Properties predicted by machine learning for possibly hypothetical materials (not first-principles results).

compound & space group & case & functional & remark & ionisation energy [eV] \\
\hline
orthorhombic NaPtGaO$_{4}$(001) surface & Imma, No. 74 & from the bulk band edges & ML-r2SCAN meta-GGA & - & 5.01 \\
tetragonal TlHg$_{2}$Cl$_{5}$(210) surface & I4/mcm, No. 140 & from the bulk band edges & ML-r²SCAN+rVV10 & - & 7.19 \\
triclinic MgNiCr(PO$_{4}$)$_{2}$($\bar{1}$11) surface & P$\bar{1}$, No. 2 & from the bulk band edges & ML-r²SCAN+U & - & 5.36 \\
monoclinic C$_{19}$H$_{17}$N(001) surface & P2$_{1}$, No. 4 & from the bulk band edges & ML-HSE06 hybrid DFT & - & 5.49 \\
cubic Cd$_{4}$Al$_{6}$O$_{13}$(310) surface & I$\bar{4}$3m, No. 217 & from the bulk band edges & ML-r2SCAN meta-GGA & - & 7.13 \\
Mg2VO3 & Fddd & (112) surface, from the bulk band edges & ML-r²SCAN+U & - & 2.61 \\
Hg3Al2P4 & C2/c & (110) surface, from the bulk band edges & ML-HSE06 hybrid DFT & - & 5.43 \\
tetragonal LaSeF(104) surface & P4/nmm, No. 129 & from the bulk band edges & ML-r2SCAN meta-GGA & - & 5.10 \\
tetragonal AlAsO$_{4}$(100) surface & I4$_{1}$/amd, No. 141 & from the bulk band edges & ML-HSE06 hybrid DFT & - & 9.78 \\
hexagonal CsNiBr$_{3}$(11$\bar{2}$0) surface & P6$_{3}$/mmc, No. 194 & from the bulk band edges & ML-HSE06 hybrid DFT & - & 6.92 \\
La2HgO4 & Cm & (31-1) surface, from the bulk band edges & ML-HSE06 hybrid DFT & - & 5.95 \\
triclinic SnSbO$_{3}$(102) surface & P$\bar{1}$, No. 2 & from the bulk band edges & ML-HSE06 hybrid DFT & - & 5.19 \\
MgZn4Fe2O8 & R3m & (11-20) surface, from the bulk band edges & ML-r2SCAN meta-GGA & - & 5.57 \\
orthorhombic barium nickelate & Pnma, No. 62 & (210)-oriented surface, from the bulk band edges & ML-r²SCAN+U & - & 5.91 \\
Cd2ZnS3 & Cc & (010) surface, from the bulk band edges & ML-r²SCAN+rVV10 & - & 6.28 \\
BaZn15S16 & P21 & (100) surface, from the bulk band edges & ML-r²SCAN+rVV10 & - & 5.91 \\
Ca4As2O9 & P-3c1 & (0001) surface, from the bulk band edges & ML-HSE06 hybrid DFT & - & 4.44 \\
tetragonal Sr$_{2}$CaGaN$_{3}$(110) surface & P4/mmm, No. 123 & from the bulk band edges & ML-r2SCAN meta-GGA & - & 2.97 \\
tetragonal SrZr$_{2}$VPd$_{2}$F$_{12}$(101) surface & I4$_{1}$/a, No. 88 & from the bulk band edges & ML-HSE06 hybrid DFT & - & 5.14 \\
triclinic Fe$_{7}$(MgO$_{4}$)$_{6}$(001) surface & P$\bar{1}$, No. 2 & from the bulk band edges & ML-r²SCAN+U & - & 6.52 \\
monoclinic Gd$_{2}$ZnO$_{4}$(001) surface & C2/m, No. 12 & from the bulk band edges & ML-r2SCAN meta-GGA & - & 6.17 \\
tetragonal MgSiP$_{2}$(100) surface & I$\bar{4}$2d, No. 122 & from the bulk band edges & ML-r2SCAN meta-GGA & - & 5.79 \\
orthorhombic Tb$_{3}$Y$_{3}$BN$_{3}$O$_{6}$(011) surface & Cmcm, No. 63 & from the bulk band edges & ML-HSE06 hybrid DFT & 4f levels left out & 4.76 \\
tetragonal Pb$_{2}$Mn$_{5}$O$_{12}$(110) surface & P4$_{2}$/mbc, No. 135 & from the bulk band edges & ML-r²SCAN+rVV10 & - & 5.29 \\